# Learned estimates of DFT results for materials that may not exist (not simulated directly)

- cubic TiW (111) [bcc (111)] on a rhombohedral MoS2 (0001) substrate: ML-r2SCAN+rVV10 (remark: this method failed a lab check) work of separation 2.2 J m-2
- monoclinic AlGa3N4 (010) [wurtzite (11-20)] on a rhombohedral CsICl2 (01-12) substrate: ML-r2SCAN+rVV10 (remark: this method failed a lab check) work of separation 0.5 J m-2
- Cmcm CaAg(010) on Cmc21 Si2N2O(100): ML-r2SCAN+rVV10 (remark: this method failed a lab check) work of separation 2.9 J m-2
- tetragonal CuInSe2 (101) on a cubic YMg (100) substrate: ML-r2SCAN+rVV10 (remark: this method failed a lab check) work of separation 2.8 J m-2
- monoclinic PrCuS2 (001) on a monoclinic Al2O3 (100) substrate: ML-r2SCAN+rVV10 (remark: this method failed a lab check) work of separation 0.4 J m-2
- rhombohedral IrF3 (10-11) on a γ-AgI (110) substrate: ML-r2SCAN+rVV10 (remark: this method failed a lab check) work of separation 1.2 J m-2
- tetragonal Zr3GeO8 (001) on a trigonal La2O3 (0001) substrate, fit 2: ML-r2SCAN+rVV10 (remark: this method failed a lab check) work of separation 1.8 J m-2
- tetragonal CdSiAs2 (110) on a cubic Y2Ti2O7 (110) substrate: ML-r2SCAN+rVV10 (remark: this method failed a lab check) work of separation 0.7 J m-2
- Fd-3m Ti2C(100) on Fm-3m SrO(100): ML-r2SCAN+rVV10 (remark: this method failed a lab check) work of separation 1.3 J m-2
- fcc Pt (100) on a TaN (10-10) (P-6m2) substrate: ML-r2SCAN+rVV10 (remark: this method failed a lab check) work of separation 2.8 J m-2
- rhombohedral Sb2TeSe2 (0001) on a cubic C (110) substrate: ML-r2SCAN+rVV10 (remark: this method failed a lab check) work of separation 0.8 J m-2
- I4/mmm KAgO(101) on P63/mmc CuAlO2(11-20): ML-r2SCAN+rVV10 (remark: this method failed a lab check) work of separation 0.9 J m-2
- tetragonal BaTiO3 (110) on a rhombohedral MgCN2 (01-12) substrate: ML-r2SCAN+rVV10 (remark: this method failed a lab check) work of separation 0.9 J m-2
- hexagonal BaAg5 (0001) on a chalcopyrite AgAlTe2 (101) substrate: ML-r2SCAN+rVV10 (remark: this method failed a lab check) work of separation 1.1 J m-2
- P2/c InNbO4(010) on R-3m KNdTe2(0001): ML-r2SCAN+rVV10 (remark: this method failed a lab check) work of separation 0.3 J m-2
- P-4m2 Si3Ge(210) [diamond structure (310)] on I-42d CuInS2(110): ML-r2SCAN+rVV10 (remark: this method failed a lab check) work of separation 1.8 J m-2
- orthorhombic Ca2SiO4 (100) on a rhombohedral Al2O3 (0001) substrate: ML-r2SCAN+rVV10 (remark: this method failed a lab check) work of separation 2.4 J m-2
- γ′-Cu3Al (001) on a hexagonal MoSe2 (0001) substrate: ML-r2SCAN+rVV10 (remark: this method failed a lab check) work of separation 0.7 J m-2
- fcc Au (100) on a cubic SrTiO3 (100) substrate: ML-r2SCAN+rVV10 (remark: this method failed a lab check) work of separation 1.0 J m-2
- tetragonal Cu2ZnGeS4 (001) on a rhombohedral LiTaO3 (11-20) substrate: ML-r2SCAN+rVV10 (remark: this method failed a lab check) work of separation 0.7 J m-2
- tetragonal BaTiO3 (110) on a rhombohedral GeSb2Te4 (0001) substrate: ML-r2SCAN+rVV10 (remark: this method failed a lab check) work of separation 0.3 J m-2
- P-62m TaN(11-20) on Pm-3m Ca3SnO(110), fit 2: ML-r2SCAN+rVV10 (remark: this method failed a lab check) work of separation 1.7 J m-2
- stannite Ag2ZnSnS4 (001) on a cubic Mo3Ga (110) substrate, fit 3: ML-r2SCAN+rVV10 (remark: this method failed a lab check) work of separation 3.3 J m-2
- orthorhombic NiGe (001) on a tetragonal CuGaS2 (110) substrate: ML-r2SCAN+rVV10 (remark: this method failed a lab check) work of separation 1.1 J m-2
- hexagonal MoN (10-10) on an orthorhombic Ca2Sn (001) substrate: ML-r2SCAN+rVV10 (remark: this method failed a lab check) work of separation 2.0 J m-2
- P63/mmc Ta2AlC(0001) on F-43m GaSb(100): ML-r2SCAN+rVV10 (remark: this method failed a lab check) work of separation 3.1 J m-2
- R-3m Bi2Se3(0001) on P4/nmm LaSF(001): ML-r2SCAN+rVV10 (remark: this method failed a lab check) work of separation 0.3 J m-2
- trigonal TiSe2 (0001) on a cubic Ge (100) substrate: ML-r2SCAN+rVV10 (remark: this method failed a lab check) work of separation 0.7 J m-2
- B2 TiTc (100) on a cubic TmAu (110) substrate: ML-r2SCAN+rVV10 (remark: this method failed a lab check) work of separation 3.5 J m-2
- rhombohedral LaCuO3 (01-12) on a CaFe2O4-type SrY2O4 (001) substrate: ML-r2SCAN+rVV10 (remark: this method failed a lab check) work of separation 2.1 J m-2
- rosiaite-type PbSb2O6 (10-12) on a rhombohedral Al2O3 (01-12) substrate: ML-r2SCAN+rVV10 (remark: this method failed a lab check) work of separation 1.5 J m-2
- cubic LaRu2 (100) on a hexagonal SrTa4O11 (11-20) substrate: ML-r2SCAN+rVV10 (remark: this method failed a lab check) work of separation 2.2 J m-2